Learned estimates of DFT results for possibly hypothetical materials:

| Crystal | Space group | Theory | Real relative permittivity (n² − k²) at 633 nm |
|---|---|---|---|
| Ca$_4$ScSb$_3$ | I4/mcm | ML-r2SCAN meta-GGA | 11.1 |
| SrMgPdSn2 | I-4m2 | ML-r2SCAN meta-GGA | 3.9 |
| Mn2FeRh | F-43m | ML-r2SCAN meta-GGA | 2.5 |
| BaRuAs$_3$ | I4mm | ML-r2SCAN meta-GGA | 0.8 |
| Ba3Mg2Ti8Zn4Mo2Rh6 | I4/mmm | ML-r2SCAN meta-GGA | 2.1 |
| Ca$_3$Pt | Pnma | ML-r2SCAN meta-GGA | -7.7 |
| ScPt6Sn | P4/mmm | ML-r2SCAN meta-GGA | 10.9 |
| Ag$_2$NaZn$_2$ | C2/c | ML-r2SCAN meta-GGA | -17.5 |
| PdRu | Pm$\bar{3}$m | ML-r2SCAN meta-GGA | -31.1 |
| ScNb$_2$Pt$_9$ | P4/mmm | ML-r2SCAN meta-GGA | 17.5 |
| Ga$_3$Zn$_2$Al$_2$ | P$\bar{1}$ | ML-r2SCAN meta-GGA | -38.3 |
| PtRu$_3$Se$_2$ | Pmc2$_1$ | ML-r2SCAN meta-GGA | 5.7 |
| Mg$_6$Al$_{10}$Zn$_2$Co$_{12}$Pt$_3$ | C2 | ML-r2SCAN meta-GGA | -4.2 |
| SmZr$_4$CuBiSb$_3$P$_2$ | Imm2 | ML-r2SCAN meta-GGA | 8.1 |
| BaPd$_3$Al$_2$ | P6/mmm | ML-r2SCAN meta-GGA | -8.7 |
| Zn3InNi8Ag3 | P2/m | ML-r2SCAN meta-GGA | -8.1 |
| VRuRh$_6$Ir | Cmmm | ML-r2SCAN meta-GGA | -28.2 |
| Cs$_2$CuZn | R3m | ML-r²SCAN+rVV10 | -5.7 |
| YRh$_4$Pd$_4$ | P4$_2$/n | ML-r2SCAN meta-GGA | -13.2 |
| Tm2Ni2Sn | P4/mbm | ML-r2SCAN meta-GGA | -3.1 |
| SrSc$_2$Mg | P4/mmm | ML-r2SCAN meta-GGA | -6.1 |
| CaPtV$_4$ | Cmcm | ML-r2SCAN meta-GGA | -0.6 |
| Pd$_2$ZrAl | Fm$\bar{3}$m | ML-r2SCAN meta-GGA | 0.6 |
| LaPdPtIn | P$\bar{3}$m1 | ML-r2SCAN meta-GGA | -2.5 |